Compound, Theory, Remark, Young's modulus of elasticity [GPa]
"amorphous iron-barium-lanthanum-chromium alloy (70 at.% Fe, 16 at.% Ba, 10 at.% La and 4 at.% Cr)", ML-r²SCAN, a learned potential made the glass; the modulus is about 15% above a fully relaxed glass's, 45.8
"amorphous carbon-nitrogen (66 at.% C and 34 at.% N, density 2.540 g/cm³)", ML-r²SCAN+rVV10, a learned potential made the glass, 313